Source of all values: a machine-learned model estimating the named method's output, not calculations or measurements. Some random noise has been added.

For the Li_i defect attached to a vacant site bordered by four Be in substitutional positions in diamond cubic silicon (Fd-3m, no. 227) (remark: all defects neutral), the estimated hybrid DFT (HSE06) interstitial-to-cluster binding energy is 1.83 eV.
Method: estimated hybrid DFT (HSE06); property: pair binding energy for neutral pair from neutral constituents (positive = bound); structure: Cu on Si's site next to Na on Si's site in zinc-blende SiGe (F-43m, an ordered alloy); value: 0.8 eV.
The interstitial trapping energy (energy before capture minus energy after, neutral charge states throughout) that estimated hybrid DFT (HSE06) assigns to diamond cubic Si (Fd-3m) containing a single F interstitial attached to the vacancy-centred SeV cluster is 2.62 eV.
The estimated hybrid DFT (HSE06) prediction for the interstitial-to-cluster binding energy of Co at an interstitial site bound to a vacant site bordered by four Be in substitutional positions in elemental silicon-I (remark: all defects neutral) is 1.34 eV.
The estimated hybrid DFT (HSE06) functional places the complex binding energy for neutral defects (positive = bound) for interstitial Cu next to interstitial Nb in diamond-cubic Ge (Fd-3m) at 0.6 eV.
Going by estimated hybrid DFT (HSE06), the complex binding energy (positive = bound) for neutral pair from neutral constituents for the Cl–Cu complex (Cl_{Si}–Cu_{i}) in diamond cubic silicon (Fd-3m, No. 227) should be 1.49 eV.
Here the binding energy (positive if they attract) (between neutral defects) for the C_i–Ni_Ge center in α-Ge is given by estimated hybrid DFT (HSE06) as 1.9 eV.
The estimated hybrid DFT (HSE06) functional places the incremental binding energy (separate cluster and interstitial minus the combined complex, all neutral) for a single Pd interstitial held at the C2V complex in Ge at 3.53 eV.
The estimated hybrid DFT (HSE06) data give the E_bind for neutral pair from neutral constituents (positive if bound) for the platinum–iron complex (Pt_Si–Fe_Si) in Si as 0.62 eV.
In the estimated hybrid DFT (HSE06) description of a monovacancy with three Mg and one In substituted in its first shell in Si-I (remark: all defects neutral), the overall binding energy is about 6.4 eV.
Estimated hybrid DFT (HSE06) predicts the binding energy (positive if they attract) (between neutral defects) for the (Sr<sub>Si</sub> + Fe<sub>Ge</sub>) complex in zinc-blende SiGe (long-range-ordered alloy) to be 1.5 eV.
Result for a monovacancy with one C and one P substituted in its first shell in Ge (germanium), estimated hybrid DFT (HSE06) level, total association energy (energy released when the vacancy and all dopants come together, all species neutral): about 1.3 eV.
Turning to interstitial Li next to interstitial Ta in diamond-cubic Ge (Fd-3m), the estimated hybrid DFT (HSE06) complex binding energy (neutral defects, > 0 is attractive) amounts to about 0.9 eV.
